Estimates, from a fitted model

compound | ML-estimated volume modulus [GPa]
Cr2MgSe4 (C2/m), 73
Cr<sub>2</sub>TeC, 120
KGaGe<sub>2</sub>O<sub>6</sub>, 80
ScAg<sub>3</sub>F<sub>6</sub>, 58
BaMg<sub>2</sub>Ga<sub>1.2</sub>Al<sub>0.8</sub>N<sub>4</sub>, 120
Ti3BCN, 240
La<sub>2</sub>Li<sub>2</sub>O<sub>2</sub>SSe, 70
Fe<sub>0.49</sub>Ti<sub>1.51</sub>O<sub>3</sub>, 180